Estimated by a model fitted to DFT

1. monoclinic HfO2, nearest-neighbor pair of Sr at a Hf site and Li at a Hf site: estimated HSE06 neutral binding energy 1.71 eV
2. 2H-WS2, defect pair of a vanadium interstitial defect and Hf incorporated on the W sublattice: ML-estimated HSE06 hybrid DFT binding energy (positive if they attract) (between neutral defects) 3.3 eV
3. sinoite (Si2N2O), Ta_Si substitution beside a sodium atom occupying a silicon site: surrogate HSE06 binding energy (positive if they attract) (Na_Si(-3) + Ta_Si(0) → Na_Si–Ta_Si(-3)) 0.58 eV
4. corundum (Al2O3), Be substituting for Al with substitutional Li on the Al site as its nearest neighbour: estimated HSE06 binding energy (positive if they attract) (Be_Al(+1) + Li_Al(0) → Be_Al–Li_Al(+1)) 0.98 eV
5. InGaZnO4, Ba on interstitial sites [+2], ordered crystalline: surrogate r2SCAN long-range migration barrier 1.33 eV
6. zinc-blende InP, nearest-neighbour pair of a single S atom replacing P and the F_P substitutional defect: ML-predicted HSE06 neutral binding energy 0.5 eV
7. cubic BN, Ge on interstitial sites [0]: surrogate HSE06 energy barrier for diffusion (excluding formation) 1.76 eV
8. monoclinic ZrO2, nearest-neighbor pair of a Re_Zr substitution and La in place of one Zr atom: surrogate HSE06 energy lowering upon pairing, La_Zr(-1) + Re_Zr(+3) → La_Zr–Re_Zr(+2) 0.81 eV
9. diamond cubic Si, In_Si substitution beside Ag substituting for Si: ML-HSE06 binding energy in the neutral charge state 1.4 eV
10. 4H-SiC, Ca on Si's site next to interstitial Mn: surrogate HSE06 binding energy (attraction positive) for Ca_Si(-2) + Mn_i(+1) → Ca_Si–Mn_i(-1) 1.82 eV
11. Y3Al5O12, Ni in interstitial configuration [+1], garnet: ML-estimated r2SCAN migration barrier 0.51 eV
12. Hf0.5Zr0.5O2 in hafnia's polar orthorhombic form, with Hf and Zr in alternate (001) planes, As at a Hf site next to an Y atom occupying a Hf site: ML-HSE06 binding energy of the complex formed via As_Hf(+1) + Y_Hf(-1) → As_Hf–Y_Hf(0) 0.37 eV